Estimates for ideal, clean interfaces

Pm-3n Mo3Ge(100) on Fm-3m ScSe(100)
functional: ML-estimated r2SCAN+rVV10
work of separation: 2 J m-2

Fd-3m YRh2(111) on F-43m ZnS(110)
functional: ML-estimated r2SCAN+rVV10
remark: this method failed a lab check: work of separation
work of separation: 1.9 J m-2

tetragonal CsAgO(110) grown on orthorhombic Sr₃Sn₂O₇(100)
functional: ML-estimated r2SCAN+rVV10
work of separation: 0.4 J m-2

cubic Ag₂MoO₄(111) grown on orthorhombic SrIn₂O₄(100)
functional: ML-estimated r2SCAN+rVV10
work of separation: 1.2 J m-2

P4mm BaTiO3(110) on C2/m MgMoO4(110)
functional: ML-estimated r2SCAN+rVV10
work of separation: 0.8 J m-2

cubic Au(111) grown on hexagonal Hf₂S(0001)
functional: ML-estimated r2SCAN+rVV10
work of separation: 3.9 J m-2

Zn(0001)–CrB-structured YSi(010) interface
functional: ML-estimated r2SCAN+rVV10
remark: this method has passed no lab check, and failed one on pairs that react
work of separation: 1.9 J m-2

Pm-3m TiRe(100) on Fm-3m BaSe(100)
functional: ML-estimated r2SCAN+rVV10
remark: this method failed a lab check: work of separation
work of separation: 1.5 J m-2